Task: estimate the ML-r2SCAN with HSE06's shift result for a-Hf26Ge19Sb11Se44 (at.%) (remark: a learned potential made the glass; this method failed a lab check).
Answer: predicted Eg (Tauc) 1.56 eV

Q: What does ML-r2SCAN with HSE06's shift give for a-(SrO)0.624(SiO2)0.317(B2O3)0.058 (remark: a learned potential made the glass; this method failed a lab check)?
A: The predicted Eg (Tauc) is 5.45 eV.

Task: estimate the ML-r2SCAN with HSE06's shift result for a-Ti31Te64Se5 (at.%) (remark: a learned potential made the glass; this method failed a lab check).
Answer: predicted Eg (Tauc) 1.09 eV

Q: What does ML-r2SCAN with HSE06's shift give for a-Hf0.73Al0.23Sc0.04O1.243N0.414 (remark: a learned potential made the glass; this method failed a lab check)?
A: The predicted Eg (Tauc) is 3.92 eV.

Q: What does ML-r2SCAN with HSE06's shift give for a-(SiO2)0.814(TiO2)0.155(Al2O3)0.031 (remark: a learned potential made the glass; this method failed a lab check)?
A: The predicted Eg (Tauc) is 4.86 eV.

Task: estimate the ML-r2SCAN with HSE06's shift result for a-Fe51As31Te18 (at.%) (remark: a learned potential made the glass; this method failed a lab check).
Answer: predicted Eg (Tauc) 1.81 eV

Q: What does ML-r2SCAN with HSE06's shift give for a-Si0.58Ca0.33B0.09O1.222N0.268 (remark: a learned potential made the glass; this method failed a lab check)?
A: The predicted Eg (Tauc) is 5.71 eV.

Q: What does ML-r2SCAN with HSE06's shift give for amorphous Sb61Se24Te15 (remark: a learned potential made the glass; this method failed a lab check)?
A: The predicted Eg (Tauc) is 0.43 eV.

Task: estimate the ML-r2SCAN with HSE06's shift result for a-(Ta2O5)0.353(TiO2)0.496(Bi2O3)0.15 (remark: a learned potential made the glass; this method failed a lab check).
Answer: predicted Eg (Tauc) 4.09 eV

Q: What does ML-r2SCAN with HSE06's shift give for amorphous Si73Zr27 oxide (remark: a learned potential made the glass; this method failed a lab check)?
A: The predicted Eg (Tauc) is 5.92 eV.

Q: What does ML-r2SCAN with HSE06's shift give for a-(Al2O3)0.62(Ta2O5)0.33(Nb2O5)0.05 (remark: a learned potential made the glass; this method failed a lab check)?
A: The predicted Eg (Tauc) is 4.71 eV.

Task: estimate the ML-r2SCAN with HSE06's shift result for a-(Nb2O5)0.516(ZrO2)0.387(La2O3)0.097 (remark: a learned potential made the glass; this method failed a lab check).
Answer: predicted Eg (Tauc) 4.31 eV

Q: What does ML-r2SCAN with HSE06's shift give for a-(Nb2O5)0.379(GeO2)0.621 (remark: a learned potential made the glass; this method failed a lab check)?
A: The predicted Eg (Tauc) is 4.53 eV.

Q: What does ML-r2SCAN with HSE06's shift give for amorphous In21Te79 (remark: a learned potential made the glass; this method failed a lab check)?
A: The predicted Eg (Tauc) is 0.73 eV.

Task: estimate the ML-r2SCAN with HSE06's shift result for a-(WO3)0.548(Nb2O5)0.212(Ta2O5)0.158(PbO)0.082 (remark: a learned potential made the glass; this method failed a lab check).
Answer: predicted Eg (Tauc) 4.06 eV

Q: What does ML-r2SCAN with HSE06's shift give for a-Ga8Sb19Te73 (at.%) (remark: a learned potential made the glass; this method failed a lab check)?
A: The predicted Eg (Tauc) is 0.61 eV.

Q: What does ML-r2SCAN with HSE06's shift give for amorphous Si47Fe36Al17 oxynitride with 38% N (remark: a learned potential made the glass; this method failed a lab check)?
A: The predicted Eg (Tauc) is 3.88 eV.

Task: estimate the ML-r2SCAN with HSE06's shift result for a-Sn29In14Sb12Se45 (at.%) (remark: a learned potential made the glass; this method failed a lab check).
Answer: predicted Eg (Tauc) 0.53 eV

Q: What does ML-r2SCAN with HSE06's shift give for a-(HfO2)0.87(Ga2O3)0.13 (remark: a learned potential made the glass; this method failed a lab check)?
A: The predicted Eg (Tauc) is 5.29 eV.

Task: estimate the ML-r2SCAN with HSE06's shift result for a-Al0.71Y0.29O0.913N0.391 (remark: a learned potential made the glass; this method failed a lab check).
Answer: predicted Eg (Tauc) 4.37 eV

Q: What does ML-r2SCAN with HSE06's shift give for a-Al0.36Si0.27B0.21La0.16O1.251N0.256 (remark: a learned potential made the glass; this method failed a lab check)?
A: The predicted Eg (Tauc) is 5.48 eV.

Q: What does ML-r2SCAN with HSE06's shift give for a-(ZnO)0.55(WO3)0.22(GeO2)0.12(SiO2)0.11 (remark: a learned potential made the glass; this method failed a lab check)?
A: The predicted Eg (Tauc) is 4.16 eV.

Task: estimate the ML-r2SCAN with HSE06's shift result for amorphous Cu44Sr19Te19La18 oxide (remark: a learned potential made the glass; this method failed a lab check).
Answer: predicted Eg (Tauc) 3.55 eV

Q: What does ML-r2SCAN with HSE06's shift give for a-Zn0.66Al0.23Y0.11O0.987N0.122 (remark: a learned potential made the glass; this method failed a lab check)?
A: The predicted Eg (Tauc) is 2.90 eV.